Estimates for ideal, clean interfaces

Calculations on I4/mcm CoSn2(100) on Pm-3m TaIr3(111) with ML-estimated r²SCAN+rVV10 yield a work of separation (WoS) of 2.7 J/m2.
Calculations on a film of RuAl(110) [Pm-3m] on Ta5Si3(110) [I4/mcm] with ML-estimated r²SCAN+rVV10 yield a work of separation (WoS) of 4.56 J/m2.
Calculations on Fm-3m Au(111) on Fm-3m TiN(100) with ML-estimated r²SCAN+rVV10 yield a work of separation (WoS) of 1.56 J/m2.
Calculations on a film of TaON(11-1) [P2_1/c] on SrSe(100) [Fm-3m] with ML-estimated r²SCAN+rVV10 yield a work of separation (WoS) of 0.62 J/m2.
With ML-estimated r²SCAN+rVV10, we obtain for a film of ZrW2(110) [Fd-3m] on CaCN2(01-12) [R-3m] (remark: this method failed a lab check: work of separation) a work of separation (WoS) of 1.62 J/m2.
With ML-estimated r²SCAN+rVV10, we obtain for a film of MoTe2(001) [P2_1/m] on Cr3C(001) [Pnma] a work of separation (WoS) of 2.07 J/m2.
With ML-estimated r²SCAN+rVV10, we obtain for Pm-3n Nb3Au(111) on Fd-3m C(100) (remark: this method failed a lab check: work of separation) a work of separation (WoS) of 6.03 J/m2.
Calculations on Cmcm Pd3S(110) on Pm-3m PdCu3(110) with ML-estimated r²SCAN+rVV10 yield a work of separation (WoS) of 3.33 J/m2.
With ML-estimated r²SCAN+rVV10, we obtain for a film of PrCd(100) [Pm-3m] on AlNbO4(20-1) [C2/m] (remark: this method failed a lab check: work of separation) a work of separation (WoS) of 1.86 J/m2.
With ML-estimated r²SCAN+rVV10, we obtain for a film of HfH2(101) [I4/mmm] on Sr3SiO5(100) [P4/ncc] (remark: this method failed a lab check: work of separation) a work of separation (WoS) of 0.84 J/m2.
With ML-estimated r²SCAN+rVV10, we obtain for a film of LiPb(10-11) [R-3m] on Tc(10-11) [P6_3/mmc] a work of separation (WoS) of 2.52 J/m2.
Calculations on a film of V3Ge(110) [Pm-3n] on LaRh2(111) [Fd-3m] with ML-estimated r²SCAN+rVV10 yield a work of separation (WoS) of 3.73 J/m2.
With ML-estimated r²SCAN+rVV10, we obtain for a film of ZrN(100) [Fm-3m] on Zr2Ni(211) [I4/mcm] a work of separation (WoS) of 2.99 J/m2.
Calculations on a film of MgTe(10-10) [P6_3mc] on KCl(100) [Fm-3m] with ML-estimated r²SCAN+rVV10 yield a work of separation (WoS) of 0.32 J/m2.
Calculations on a film of Pd(110) [Fm-3m] on LaAlO3(110) [Pm-3m] with ML-estimated r²SCAN+rVV10 (remark: this method failed a lab check: work of separation) yield a work of separation (WoS) of 1.61 J/m2.
With ML-estimated r²SCAN+rVV10, we obtain for Pnma IrSi(010) on Fm-3m TaC(100) a work of separation (WoS) of 2.48 J/m2.
Calculations on a film of MoP(10-10) [P-6m2] on BaSnF6(11-20) [R-3] with ML-estimated r²SCAN+rVV10 (remark: this method failed a lab check: work of separation) yield a work of separation (WoS) of 0.3 J/m2.
Calculations on a film of Pt(111) [Fm-3m] on Tm(10-10) [P6_3/mmc] with ML-estimated r²SCAN+rVV10 yield a work of separation (WoS) of 5.26 J/m2.
With ML-estimated r²SCAN+rVV10, we obtain for a film of Cu(110) [Fm-3m] on Co2Si(100) [Pnma] a work of separation (WoS) of 4.32 J/m2.
With ML-estimated r²SCAN+rVV10, we obtain for a film of Sc2C(0001) [P-3m1] on Tl2PtCl6(111) [Fm-3m] (remark: this method failed a lab check: work of separation) a work of separation (WoS) of 3.51 J/m2.
Calculations on a film of LaRh2(110) [Fd-3m] on Ta2C(0001) [P-3m1] with ML-estimated r²SCAN+rVV10 yield a work of separation (WoS) of 4.59 J/m2.
Calculations on a film of LaSn3(110) [Pm-3m] on CaF2(110) [Fm-3m] with ML-estimated r²SCAN+rVV10 (remark: this method failed a lab check: work of separation) yield a work of separation (WoS) of 0.7 J/m2.
Calculations on P63/mmc Ti(10-10) on P6/mmm ScB2(10-11) with ML-estimated r²SCAN+rVV10 yield a work of separation (WoS) of 3.87 J/m2.
Calculations on a film of TaN(10-11) [P-62m] on GeAsSe(001) [Pnna] with ML-estimated r²SCAN+rVV10 (remark: this method failed a lab check: work of separation) yield a work of separation (WoS) of 1.11 J/m2.
Calculations on Sr(001) on LaInO3(100) (orthorhombic perovskite structure) with ML-estimated r²SCAN+rVV10 (remark: this method failed a lab check: a work of adhesion's change between two substrates) yield an interfacial cleavage energy of 1.84 J/m2.
Calculations on a film of Nb(100) [Im-3m] on Pt(100) [Fm-3m] with ML-estimated r²SCAN+rVV10 yield a work of separation (WoS) of 5.47 J/m2.
Calculations on an Ag(111)/Si-terminated La2SiO5(010) (X1 oxyorthosilicate structure) stack with ML-estimated r²SCAN+rVV10 (remark: this method failed a lab check: a work of adhesion's change between two substrates) yield an interfacial cleavage energy of 0.68 J/m2.
With ML-estimated r²SCAN+rVV10, we obtain for a film of MgPd(111) [Pm-3m] on Pr2O3(0001) [P-3m1] (remark: this method failed a lab check: work of separation) a work of separation (WoS) of 1.25 J/m2.
Calculations on C2/m NbTe2(10-1) on Pnma Ca2Ge(001) with ML-estimated r²SCAN+rVV10 (remark: this method failed a lab check: work of separation) yield a work of separation (WoS) of 0.89 J/m2.
With ML-estimated r²SCAN+rVV10, we obtain for a Pb(111)/PtSi(011) (MnP structure) stack (remark: this method has passed no lab check, and failed one on pairs that react) an interfacial cleavage energy of 1.34 J/m2.
Calculations on a film of InSb(111)A [F-43m] on Na2PtO2(010) [Immm] with ML-estimated r²SCAN+rVV10 yield a work of separation (WoS) of 0.72 J/m2.
With ML-estimated r²SCAN+rVV10, we obtain for a film of ThTe(111) [Pm-3m] on Al(111) [Fm-3m] a work of separation (WoS) of 2.07 J/m2.